# Output of a DFT surrogate for real and hypothetical materials (not first-principles results)

We ran ML-r2SCAN+rVV10 on AuAl5Se8 (C2, No. 5) and found that its effective mass of holes is 1.24 m0.
When RbLiHo2O4 (Cmcm, No. 63) is calculated with ML-r2SCAN meta-GGA, the effective mass of holes is 3.6 m0.
When Rb5Cd3Ag4S3O9F9 (Imm2, No. 44) is calculated with ML-r2SCAN meta-GGA, the effective mass of holes is 1.70 m0.
When Ca2N2Se (P-1, No. 2) is calculated with ML-r2SCAN meta-GGA, the effective mass of holes is 1.99 m0.
We ran ML-r2SCAN meta-GGA on Ba3Al10GeO20 (C2/m, No. 12) and found that its effective mass of holes is 4.5 m0.
When LiV4O10 (Pmn21) is calculated with ML-r2SCAN+U, the effective mass of holes is 12.1 m0.
When Ag3GaSiO5 (P2/c) is calculated with ML-r2SCAN meta-GGA, the effective mass of holes is 2.45 m0.
We ran ML-r2SCAN+rVV10 on YAg3F6 (R-3, No. 148) and found that its effective mass of holes is 13.3 m0.
We ran ML-r2SCAN meta-GGA on GdRhF7 (P21/c, No. 14) and found that its effective mass of holes is 20.0 m0.
When TlUTe3N (P21/m) is calculated with ML-r2SCAN meta-GGA, the effective mass of holes is 0.84 m0.
When SrLa2TeO7 (C2/m, No. 12) is calculated with ML-r2SCAN meta-GGA, the effective mass of holes is 3.3 m0.
When SiAs2Se7 (P-1) is calculated with ML-r2SCAN+rVV10, the effective mass of holes is 1.96 m0.
When Cs2RbYTe3Se (P222, No. 16) is calculated with ML-r2SCAN+rVV10, the effective mass of holes is 1.17 m0.
We ran ML-r2SCAN meta-GGA on Cs2LiF3 (Immm, No. 71) and found that its effective mass of holes is 3.8 m0.
We ran ML-r2SCAN meta-GGA on Cs4KPu3O12 (Immm, No. 71) and found that its effective mass of holes is 5.5 m0.
When Mg2(OH)3Cl (P4/nbm, No. 125) is calculated with ML-r2SCAN meta-GGA, the effective mass of holes is 3.2 m0.
When Sr2Zr7TiCu6O24 (Im-3) is calculated with ML-r2SCAN meta-GGA, the effective mass of holes is 4.8 m0.
We ran ML-r2SCAN+rVV10 on Au(O2)F (C2221) and found that its effective mass of holes is 2.44 m0.
We ran ML-r2SCAN+U on ReFe3Pb2(PO4)6 (P1, No. 1) and found that its effective mass of holes is 15.3 m0.
When SrGeS4 (C2, No. 5) is calculated with ML-r2SCAN+rVV10, the effective mass of holes is 1.27 m0.
When Ac6Lu4Hg15Te12O18 (Cc, No. 9) is calculated with ML-r2SCAN meta-GGA, the effective mass of holes is 1.04 m0.
When Fr12Mg8Sb2Br13Cl9 (I4/mmm, No. 139) is calculated with ML-r2SCAN+rVV10, the effective mass of holes is 1.15 m0.
We ran ML-r2SCAN+rVV10 on KBa2NaAg2Br8 (Imma, No. 74) and found that its effective mass of holes is 2.14 m0.
When C10H8N4 (P-1, No. 2) is calculated with ML-r2SCAN+rVV10, the effective mass of holes is 5.0 m0.
We ran ML-HSE06 with spin-orbit coupling where it matters, averaged at 300 K, over all directions on Ag2ZnGeTe4 (I-42m) and found that its average hole effective mass (HSE06) is 0.38 m0.
We ran ML-r2SCAN+rVV10 on Cs4V2S7 (C2/m) and found that its effective mass of holes is 2.43 m0.
When LiUI6 (C2, No. 5) is calculated with ML-r2SCAN+U, the effective mass of holes is 2.34 m0.
When Co8Ni2As3Pd2Rh2O28 (P-1, No. 2) is calculated with ML-r2SCAN+U, the effective mass of holes is 6.7 m0.
We ran ML-r2SCAN+rVV10 on C11H14OAs (P-1) and found that its effective mass of holes is 7.2 m0.
We ran ML-r2SCAN+rVV10 on Rb2K3AuP2 (P63/mmc, No. 194) and found that its effective mass of holes is 2.74 m0.
We ran ML-r2SCAN+rVV10 on Rb2Pt3USe6 (Fmmm, No. 69) and found that its effective mass of holes is 4.0 m0.
When Nb3SIF6 (R-3m, No. 166) is calculated with ML-r2SCAN+rVV10, the effective mass of holes is 5.9 m0.